# A fitted model's guesses for real and hypothetical materials (not simulated directly)

[ML-r²SCAN+rVV10 with HSE06 band edges] Fm-3m MgO(100) on R-3m RbPrSe2(0001), fit 2 (remark: 4f levels left out): valence band offset of MgO with respect to RbPrSe2 = -4.04 eV
[ML-r²SCAN+rVV10 with HSE06 band edges] film of NaLuS2(0001) [R-3m] on CaCN2(01-12) [R-3m]: valence band offset of NaLuS2 with respect to CaCN2 = 0.96 eV
[ML-r²SCAN+rVV10 with HSE06 band edges] film of ZnGa2O4(100) [Fd-3m] on CuCl(110) [F-43m]: valence band offset of ZnGa2O4 with respect to CuCl = -2.97 eV
[ML-r²SCAN+rVV10 with HSE06 band edges] film of Xe(100) [Fm-3m] on TaON(100) [P21/c]: valence band offset of Xe with respect to TaON = -0.51 eV
[ML-r²SCAN+rVV10 with HSE06 band edges] film of ZnTiO3(0001) [R-3] on As2S3(010) [P21/c]: valence band offset of ZnTiO3 with respect to As2S3 = -0.46 eV
[ML-r²SCAN+rVV10 with HSE06 band edges] film of KCl(100) [Fm-3m] on MnF2(100) [P42/mnm]: valence band offset of KCl with respect to MnF2 = -0.96 eV
[ML-r²SCAN+rVV10 with HSE06 band edges] film of RbNdSe2(10-14) [R-3m] on CuGaS2(110) [I-42d] (remark: 4f levels left out): valence band offset of RbNdSe2 with respect to CuGaS2 = -0.23 eV
[ML-r²SCAN+rVV10 with HSE06 band edges] film of RbI(110) [Fm-3m] on SiGe2N4(110) [Pn-3m]: valence band offset of RbI with respect to SiGe2N4 = -0.04 eV
[ML-r²SCAN+rVV10 with HSE06 band edges] film of AlInP2(100) [P-4m2] [zincblende (110)] on YAlO3(001) [Pnma], lattice match 2: valence band offset of AlInP2 with respect to YAlO3 = 3.14 eV
[ML-r²SCAN+rVV10 with HSE06 band edges] film of PtP2(110) [Pa-3] on SiO2(10-11) [P3221], lattice match 2: valence band offset of PtP2 with respect to SiO2 = 3.17 eV
[ML-r²SCAN+rVV10 with HSE06 band edges] film of Bi4Ge3O12(110) [I-43d] on CsPbF3(100) [Pm-3m], lattice match 3: valence band offset of Bi4Ge3O12 with respect to CsPbF3 = -2.06 eV
[ML-r²SCAN+rVV10 with HSE06 band edges] film of CdBr2(0001) [P63mc] on GaP(110) [F-43m]: valence band offset of CdBr2 with respect to GaP = -2.24 eV
[ML-r²SCAN+rVV10 with HSE06 band edges] R-3 BaSnF6(11-20) on F-43m GaAs(110): valence band offset of BaSnF6 with respect to GaAs = -6.40 eV
[ML-r²SCAN+rVV10 with HSE06 band edges] R-3m RbLuS2(10-11) on Pm-3m SrTiO3(100): valence band offset of RbLuS2 with respect to SrTiO3 = 1.29 eV
[ML-r²SCAN+rVV10 with HSE06 band edges] P-1 Ca2V2O7(001) on Fd-3m Si(111): valence band offset of Ca2V2O7 with respect to Si = -3.46 eV
[ML-r²SCAN+rVV10 with HSE06 band edges] film of Ca2ZnN2(001) [I4/mmm] on CeO2(110) [Fm-3m]: valence band offset of Ca2ZnN2 with respect to CeO2 = 2.25 eV
[ML-r²SCAN+rVV10 with HSE06 band edges] film of LiBr(110) [Fm-3m] on TiO2(100) [P42/mnm]: valence band offset of LiBr with respect to TiO2 = 1.02 eV
[ML-r²SCAN+rVV10 with HSE06 band edges] film of Ag2SO4(001) [Fddd] on ZnO(11-20) [P63mc]: valence band offset of Ag2SO4 with respect to ZnO = 0.22 eV
[ML-r²SCAN+rVV10 with HSE06 band edges] film of BaCu2S2(101) [Pnma] on La2O2Te(101) [I4/mmm]: valence band offset of BaCu2S2 with respect to La2O2Te = 0.04 eV
[ML-r²SCAN+rVV10 with HSE06 band edges] P63/mmc GaS(0001) on I4/mmm Ba4Sb2O(001): valence band offset of GaS with respect to Ba4Sb2O = -2.03 eV
[ML-r²SCAN+rVV10 with HSE06 band edges] Cmcm La3TaO7(110) on F-43m GaAs(111)B, fit 3: valence band offset of La3TaO7 with respect to GaAs = -2.72 eV
[ML-r²SCAN+rVV10 with HSE06 band edges] film of NaCl(100) [Fm-3m] on LaLuO3(100) [Pnma]: valence band offset of NaCl with respect to LaLuO3 = -1.64 eV
[ML-r²SCAN+rVV10 with HSE06 band edges] P63mc BeO(10-10) on R-3m KLaTe2(11-20), fit 2: valence band offset of BeO with respect to KLaTe2 = -3.68 eV
[ML-r²SCAN+rVV10 with HSE06 band edges] film of Sr2Nb2O7(010) [Cmc21] on Ba2PbO4(001) [I4/mmm]: valence band offset of Sr2Nb2O7 with respect to Ba2PbO4 = -1.56 eV